Learned estimates of DFT results for materials that may not exist (not calculations).

C6H5AgN2S (P212121) was studied in ML-r2SCAN+rVV10, where its electron effective mass m* equals 4.3 m₀.

Au(001)/orthorhombic perovskite-type LaGaO3(100) was studied in ML-r2SCAN+rVV10 (remark: this method failed a lab check), where its interfacial work of separation equals 0.94 J m-2.